At the ML-DFT (r2SCAN) level, Nb4GaC2P [P-6m2] shows an interband ε_2 averaged over 800–2500 nm of 31.7.
According to ML-DFT (r2SCAN), Pt3Sn [P6_3/mmc] has an interband ε_2 averaged over 800–2500 nm of 37.0.
At the ML-DFT (r2SCAN) level, Nb2TeIr [P4_2/mmc] shows an interband ε_2 averaged over 800–2500 nm of 32.8.
According to ML-DFT (r2SCAN), La2Ni2Ag3 [C2/m] has an interband ε_2 averaged over 800–2500 nm of 34.3.
According to ML-DFT (r2SCAN), CaY3Ga4 [P4/mmm] has an interband ε_2 averaged over 800–2500 nm of 21.8.
According to ML-DFT (r2SCAN), Ta2VPd9 [P4/mmm] has an interband ε_2 averaged over 800–2500 nm of 28.2.
According to ML-DFT (r2SCAN), YRh6Ge4 [P-6m2] has an interband ε_2 averaged over 800–2500 nm of 34.4.
According to ML-DFT (r2SCAN), InAg2Rh [Immm] has an interband ε_2 averaged over 800–2500 nm of 24.8.
According to ML-DFT (r2SCAN), Ni2RhZn6 [Pc] has an interband ε_2 averaged over 800–2500 nm of 38.5.
According to ML-DFT (r2SCAN), SrScP2 [P2/m] has an interband ε_2 averaged over 800–2500 nm of 6.2.
According to ML-DFT (r2SCAN), Hf4MoZn3 [P4/mmm] has an interband ε_2 averaged over 800–2500 nm of 29.3.
At the ML-DFT (r2SCAN) level, Hf4InSnC2 [P-6m2] shows an interband ε_2 averaged over 800–2500 nm of 27.3.
At the ML-DFT (r2SCAN) level, Pt4AgAu [R-3m] shows an interband ε_2 averaged over 800–2500 nm of 47.9.
According to ML-DFT (r2SCAN), Ba3Mg9Ag2 [Immm] has an interband ε_2 averaged over 800–2500 nm of 42.2.
According to ML-DFT (r2SCAN), CoCu [P3m1] has an interband ε_2 averaged over 800–2500 nm of 36.3.
At the ML-DFT (r2SCAN) level, Y4Mn3Cu3Ge8Ir3 [P3m1] shows an interband ε_2 averaged over 800–2500 nm of 31.9.
According to ML-DFT (r2SCAN), V3In2Sn2 [Immm] has an interband ε_2 averaged over 800–2500 nm of 25.2.
According to ML-DFT (r2SCAN), Mg8CuAu2 [Immm] has an interband ε_2 averaged over 800–2500 nm of 37.6.
At the ML-DFT (r2SCAN) level, Y3MgScAl5Rh6 [C2/m] shows an interband ε_2 averaged over 800–2500 nm of 39.5.
At the ML-DFT (r2SCAN) level, MgGa2Ge2 [I4/mmm] shows an interband ε_2 averaged over 800–2500 nm of 18.7.
According to ML-DFT (r2SCAN), Mg3ZnGa16As2 [P4_2/nmc] has an interband ε_2 averaged over 800–2500 nm of 99.7.
At the ML-DFT (r2SCAN) level, Sc5Rh4Ag [P4/mmm] shows an interband ε_2 averaged over 800–2500 nm of 41.4.
At the ML-DFT (r2SCAN) level, Er2MgGe2 [P4/mbm] shows an interband ε_2 averaged over 800–2500 nm of 16.2.
At the ML-r2SCAN+rVV10 level, TiSbTe4 [P4/mcc] shows an interband ε_2 averaged over 800–2500 nm of 24.2.